crystal; space group; method; remark; log moment slope with log volume
Ce2AgBr8; P-1; ML-r2SCAN+rVV10; -; 0.09
orthorhombic Zn₃Co₂O₇; Cmc2₁; ML-r2SCAN+U; -; 1.52
Pr2MnPd3Ge4; P-43m; ML-r2SCAN+rVV10; 4f moments left out; 0.47
monoclinic Co(SO₄)₂; Pc; ML-r2SCAN+U; -; 0.09
Y3Sc4Mn8Pt6C7; Pmma; ML-r2SCAN meta-GGA; -; 1.14
orthorhombic Sr₂Ru₄GeP₃; Amm2; ML-r2SCAN meta-GGA; -; 1.96
cubic MgVRh₂; Fm3̄m; ML-r2SCAN meta-GGA; -; 2.61
La2Gd2WSeO12; P1; ML-r2SCAN meta-GGA; -; 0.01
hexagonal MnMo₂; P6₃/mmc; ML-r2SCAN meta-GGA; -; 2.08
tetragonal Ca₄Co₄Si₆As₂Rh; P4mm; ML-r2SCAN meta-GGA; -; 4.02
Sr6MnY(BO3)6; P-1; ML-r2SCAN+U; -; 0.13
tetragonal Ni₂Rh₄GaAl; P4/mmm; ML-r2SCAN meta-GGA; -; 0.62
triclinic ZnV₂O₆; P1̄; ML-r2SCAN+U; -; 0.27
tetragonal Hf₂CoVIr₂Al₂; P4̄m2; ML-r2SCAN meta-GGA; -; 0.78
trigonal LaFeN₂; P3₁21; ML-r2SCAN meta-GGA; -; 0.57
tetragonal CuAu₂Cl₈; I4̄m2; ML-r2SCAN meta-GGA; -; 0.02
SrTi4Fe3Ir3O16; Pna21; ML-r2SCAN+U; -; 0.12
monoclinic Ca₂Gd₂Si₄O₁₃; C2/c; ML-r2SCAN meta-GGA; -; 0.02
hexagonal MoSnS₃; P6̄; ML-r2SCAN+rVV10; -; 1.40
tetragonal CuNiPd₆; P4/nmm; ML-r2SCAN meta-GGA; -; 0.61
hexagonal Zr₃Co₂BiGa₃; P6̄2m; ML-r2SCAN meta-GGA; -; 2.46
rhombohedral Gd₃Mg₉GaCo₃Si₃; R3̄m; ML-r2SCAN meta-GGA; -; 0.17